All values below are estimates from a machine-learned model of what the named method would give, not calculations or measurements. Some random noise has been added.

Estimated HSE06 hybrid DFT puts the pairing energy for neutral defects (isolated defects minus complex) for a substitutional Cl impurity at the Se site neighboring vanadium in an interstitial position in 2H-tungsten diselenide at about 0.19 eV.
Estimated binding energy Eb (positive = bound) for neutral defects for Va_Se–Ta_i in zincblende zinc selenide (estimated HSE06 hybrid DFT): 3.1 eV.
For a complex of silicon-site cadmium and a missing oxygen atom in HfSiO4 (hafnium(IV) silicate) (I41/amd, tetragonal), the binding energy of the complex for neutral defects (positive means attraction) at the estimated HSE06 hybrid DFT level of theory is about 6.8 eV.
The binding energy (positive if they attract) (between neutral defects) that estimated HSE06 hybrid DFT assigns to a complex of an interstitial Cu atom and Pd on the B site (Cu_i–Pd_B) in h-boron nitride is about 2.52 eV.
According to estimated HSE06 hybrid DFT, the complex binding energy (neutral defects, positive if bound) for an Y atom occupying a Si lattice site adjacent to a Te atom occupying a C lattice site in zinc-blende SiC equals 2.37 eV.
With the estimated HSE06 hybrid DFT functional, the binding energy (positive if they attract) (between neutral defects) for the Mn–Ge complex (Mn<sub>i</sub>–Ge<sub>Ca</sub>) in CaF<sub>2</sub> (Fm-3m) works out to about 2.7 eV.
The estimated HSE06 hybrid DFT value of the binding energy for neutral pair from neutral constituents (> 0 is attractive) for a pair made of a Hf monovacancy and Bi substituting for Hf in monoclinic hafnium dioxide (P2<sub>1</sub>/c) is about 3.2 eV.
The value we adopt for the estimated HSE06 hybrid DFT binding energy of the complex for neutral defects (energy released on pairing) of a fluorine–sodium defect pair (F_O–Na_i) in corundum (aluminium oxide) is about -0.2 eV.
Note that the estimated HSE06 hybrid DFT E_bind (neutral defects, > 0 is attractive) for a nearest-neighbor Ca(Ti)–Ta(i) pair in rutile TiO2 (P42/mnm, #136) is about 5.1 eV.
The estimated HSE06 hybrid DFT value of the binding energy Eb (neutral pair from neutral constituents, > 0 is attractive) for a Na_W-Te_Se pair in 2H-tungsten(IV) selenide is about 0.23 eV.
Estimated HSE06 hybrid DFT puts the binding energy (positive if they attract) (between neutral defects) for the complex formed by a Te substitutional on As and a Fe substitutional on Ga (Te_As–Fe_Ga) in zinc blende GaAs (#216) at 0.72 eV.
What does estimated HSE06 hybrid DFT give for the binding energy (positive if they attract) (between neutral defects) of a vacancy of Ga next to Ti on In's site in InGaZnO4 (P2/m, an ordered alloy)? 2.73 eV.
What does estimated HSE06 hybrid DFT give for the binding energy (neutral defects, positive = bound) of a pair made of In-site La and O-site H in IGZO (No. 10, chemically ordered alloy)? -0.26 eV.
Checked the estimated HSE06 hybrid DFT pairing energy (positive means attraction) for neutral defects for gold incorporated on the gallium sublattice neighboring lithium incorporated on the zinc sublattice in monoclinic indium gallium zinc oxide (InGaZnO4) (P2/m, #10, an ordered alloy) and got about 1.1 eV.
Evaluating the binding energy (positive if they attract) (between neutral defects) for a complex of Br incorporated on the N sublattice and P incorporated on the N sublattice in β-Si3N4 (P6_3/m) with estimated HSE06 hybrid DFT gives about 1.5 eV.
Within estimated HSE06 hybrid DFT, the pairing energy (isolated defects minus complex) for neutral defects for the complex formed by Cu in an interstitial position and vanadium in an interstitial position in tetragonal TiSrO3 comes to 0.8 eV.
